Estimates for ideal, clean interfaces

surrogate r²SCAN+rVV10 predicts that a BaAgP(10-10)/germanium monosulfide (100) junction has an ideal work of separation of 0.6 J m-2.

surrogate r²SCAN+rVV10 gives Cmcm HfSi2(021) on Cmc21 Bi2GeO5(110) (remark: this method failed a lab check: work of separation) an ideal work of separation of 1.16 J m-2.

surrogate r²SCAN+rVV10 gives NiAl(110) on YVO4(110) (zircon structure) (remark: this method failed a lab check: a work of adhesion's change between two substrates) an ideal work of separation of 0.8 J m-2.

surrogate r²SCAN+rVV10 predicts that a dicobalt boride (101)/CaAg(010) junction has an ideal work of separation of 2.37 J m-2.